Neither calculated nor measured, every value below is a machine-learned model's estimate of what the named method would find. Some random noise has been added.

In ML-estimated r2SCAN, the film-substrate work of separation (including relaxation, with the impurity remaining on the surface where it is more stable) associated with the TiN(001)-on-C40-type TaSi2(10-11) interface carrying 11.7 carbon atoms per square nanometre (remark: not checked against measurements) is 0.4 J/m^2.
For Re(0001) on wurtzite-type AlN(11-20) with 1.0e15 atoms/cm² of carbon where the two meet (remark: not checked against measurements), we find the ML-estimated r2SCAN separation energy per unit area (after relaxation, impurity kept on the side that minimizes the energy) to be 2.1 J/m^2.
The predicted relaxed work of separation (impurity left on the energetically preferred surface) for the Pt(001)-on-matlockite-type BiOCl(001) interface carrying 1 ML of magnesium (remark: not checked against measurements), using ML-estimated r2SCAN, is 0.27 J/m^2.
Turning to the interface between RuAl(110) and rhenium diboride-type ReB2(10-10) containing 1.3e15 titanium atoms per square centimetre (remark: this method has passed no lab check, and failed one on pairs that react), the ML-estimated r2SCAN+rVV10 relaxed separation work (lower of the values for leaving the impurity on the film or on the substrate) amounts to 5.20 J/m^2.
ML-estimated r2SCAN+rVV10 interfacial work of separation (both surfaces relaxed, impurity retained by the one that binds it more strongly) for an interface holding 4.2 atoms of aluminum per square nanometre between Au(001) and β-YF3-type YF3(111) (remark: this method failed a lab check: a work of adhesion's change between two substrates): 1.17 J/m^2.
ML-estimated r2SCAN puts the relaxed work of adhesion for the interface between Ru(0001) and litharge-type PbO(001) containing titanium at 12.6 atoms per nm² (remark: not checked against measurements) at 0.17 J/m^2.
Question: For the Cu(111)/Hf-ended aluminium diboride-type HfB2(0001) interface with fluorine at a dose of 1.0e15 cm^-2 (remark: this method has passed no lab check, and failed one on pairs that react), what is the relaxed separation work in ML-estimated r2SCAN+rVV10? Answer: 0.5 J/m^2.
ML-estimated r2SCAN+rVV10 impurity-modified work of separation for Be(0001) in contact with Nb-ended aluminium diboride-type NbB2(0001) across an interface containing silicon at 3.4 atoms per nm² (remark: this method has passed no lab check, and failed one on pairs that react): 3.05 J/m^2.
With the ML-estimated r2SCAN functional, the relaxed interfacial work of separation for Mo(110) deposited over chlorine impurities at 4.3e14 cm⁻² on ZrO2(210) (polar orthorhombic hafnia type) (remark: not checked against measurements) works out to 0.2 J/m^2.
Result for the Re(0001)/CrB-type VB(111) interface with fluorine at 10.5 atoms per nm² (remark: this method has passed no lab check, and failed one on pairs that react), ML-estimated r2SCAN+rVV10 level, interfacial work of separation: about 1.07 J/m^2.
If ML-estimated r2SCAN is used for Al3Sc(111) on WSi-ended W5Si3-type W5Si3(110) with 3.0e14 phosphorus atoms per square centimetre where the two meet (remark: not checked against measurements), the resulting work of separation (relaxed, with the impurity staying on whichever surface gives the lower energy) is 2.27 J/m^2.
The entry for the Nb(110)/delafossite-type PtCoO2(01-12) stack with 5.8 nitrogen atoms per square nanometre between the layers (remark: this method has passed no lab check, and failed one on pairs that react) records the ML-estimated r2SCAN+rVV10 relaxed film-substrate work of separation as 2.9 J/m^2.
Entry for Al(111) on molybdenum disilicide-type MoSi2(001) with 6.1 oxygen atoms per square nanometre trapped beneath the film (remark: this method has passed no lab check, and failed one on pairs that react): ML-estimated r2SCAN+rVV10 work of separation after relaxation = about 1.9 J/m^2.
Property: interfacial work of separation (both surfaces relaxed, impurity retained by the one that binds it more strongly); system: the NiAl(110)/N-ended ε-Fe2N-type Ta2N(-12-11) interface with chlorine at a coverage of 0.88 ML (remark: not checked against measurements); ML-estimated r2SCAN value: about 1.5 J/m^2.
ML-estimated r2SCAN predicts the relaxed work of separation (cost per unit area of detaching the film, with the impurity on the more favourable face) for Rh(001) on rhombohedral trifluoride-type AlF3(10-10) with an amount of carbon equivalent to 0.18 ML between them (remark: not checked against measurements) to be 0.0 J/m^2.
Within the ML-estimated r2SCAN approximation, the work of separation after relaxation for Cu3Au(111) bonded to rhombohedral trifluoride-type AlF3(10-10) with 5.0e14 atoms/cm² of carbon in between (remark: not checked against measurements) takes the value about 0.1 J/m^2.
The table lists the ML-estimated r2SCAN relaxed work of separation (impurity left on the energetically preferred surface) for TiAl(101) on rock salt-type CaO(001) with 0.10 ML of chlorine where the two meet (remark: not checked against measurements) as 0.18 J/m^2.
We report the ML-estimated r2SCAN relaxed work of separation for TiN(001) on HfO2(101) (tetragonal zirconia type) with sulfur at 0.20 monolayer coverage where the two meet (remark: not checked against measurements) as 0.0 J/m^2.
